formula  symmetry  system  method  remark  result
Mo3S4/SiGe(110) metal-semiconductor junction  -  -  ML-r2SCAN with HSE06 band edges  this method failed a lab check  Schottky barrier height for electrons 0.56 eV
TiB/BP(001) metal-semiconductor junction  -  -  ML-r2SCAN with HSE06 band edges  this method failed a lab check  Schottky barrier height for electrons 0.97 eV
Ca4Ni3O10  P21/c  -  ML-r2SCAN meta-GGA  -  estimated electronic band gap 0.83 eV
BiSbClO2F  P-1  -  ML-r2SCAN meta-GGA  -  clamped-ion dielectric permittivity ε(∞) 4.45
KGaTe  P63/mmc  at 300 K  ML-r2SCAN+rVV10  -  isotope-pure lattice thermal conductivity (LTC) 2.27 W/m·K
BiGaS3  Pnma  point defect Ga_{Bi}  ML-r2SCAN+rVV10 with HSE06 band edges  further charges may be stable  charge-state transition level (0/1−) referenced to the VBM 1.96 eV
barium magnesium tungstate  Fm-3m  (111) slab  ML-r2SCAN meta-GGA  -  γ_surf 1.23 J m⁻²
CaCrF5  P212121  -  ML-r2SCAN+U and HSE06  -  static dielectric constant ε_0 5.89
Tb6PtI10  P-1  -  ML-r2SCAN+rVV10  4f levels left out  estimated electronic band gap 0.55 eV
Mg14Ga4Co13Sb  C2  -  ML-r2SCAN meta-GGA  -  E_form -0.03 eV/atom
KBa2RuV2O9  P-3m1  (10-13) surface  ML-r2SCAN meta-GGA  -  work function 4.12 eV
Bi2Te2Se  R-3m  point defect C_{Bi}  ML-r2SCAN+rVV10 with HSE06 band edges  further charges may be stable  charge-state transition level (0/1−) referenced to the VBM 0.08 eV
amorphous Ge25Te33Se42  -  -  ML-r2SCAN with HSE06's shift  a learned potential made the glass; this method failed a lab check  estimated Tauc bandgap E_g 1.02 eV
bilayer NbNi2S3  -  -  ML-r2SCAN+rVV10  this method failed a lab check  interfacial work of separation 0.359 J m⁻²
Ba3Zn3Te3PbO16  C2/c  (100) slab  ML-r2SCAN meta-GGA  -  γ_surf 0.79 J m⁻²
Cd5OS4  I-4m2  -  ML-r2SCAN+rVV10  -  modulus of rigidity (G) 15.9 GPa
ZnO/Al0.375Ga0.625N heterojunction, strained to ZnO (0001)  -  -  ML-HSE06+SOC  this method failed a lab check  valence band offset E_v(first layer) − E_v(second layer) 0.23 eV
Mg4TiN4  P-1  -  ML-r2SCAN+rVV10  -  bulk modulus 135 GPa
RaSr3V8O24  P-1  -  ML-r2SCAN meta-GGA  -  average lattice thermal conductivity κ_L at 300 K without isotope scattering (Boltzmann transport equation, r2SCAN) 1.16 W/m·K
glassy Si0.51B0.38Mg0.11O1.7  -  -  ML-r2SCAN meta-GGA  a learned potential made the glass  ε(0) 4.22
glassy Se0.93Si0.07  -  -  ML-r2SCAN+rVV10  a learned potential made the glass  modulus of elasticity in tension 11.4 GPa
Ru2Ir  Cmcm  (111) slab  ML-r2SCAN+rVV10  -  γ_surf 3.49 J m⁻²
crystalline CuMo/a-ZrO2, with 2 interfacial O atoms per nm²  -  -  ML-r2SCAN meta-GGA  a learned potential made the glass  unrelaxed W_ad 2.67 J m⁻²
Tl2BaNp3O12  C2/m  (20-1) slab  ML-r2SCAN+U  -  γ_surf 0.39 J m⁻²
InGaP2  P-4m2  point defect Cd_{In}  an ML model of the study of a defect (r2SCAN, against HSE06's band edges)  further charges may be stable  defect formation energy at mid-gap under the most favorable growth conditions 0.17 eV
Sc2CrO6  Immm  (123) slab  ML-r2SCAN meta-GGA  -  γ_surf 0.51 J m⁻²
ErH2 on Ge(001)  -  -  ML-r2SCAN meta-GGA  -  interfacial energy σ 0.38 J m⁻²
Sr10Si3Ge2O20  Cm  -  ML-r2SCAN meta-GGA  -  E_form -3.06 eV/atom
Y4Zn12CoNi7Pd2  I-4  -  ML-r2SCAN meta-GGA  -  bulk modulus 117 GPa
Pb3Sc/a-HfO2, with 7 interfacial O atoms per nm²  -  -  ML-r2SCAN meta-GGA  a learned potential made the glass; this method failed a lab check  gate electrode EWF 4.32 eV
Fr4Li2SbAsCl6F6  Cm  -  ML-r2SCAN+rVV10  -  hole mass 5.0 m_e
Cu8SnS6  Pna21  Cu vacancy, in the growth that favours it most  ML-r2SCAN with HSE06 band edges  further charges may be stable  defect formation enthalpy with the Fermi energy at midgap 0.08 eV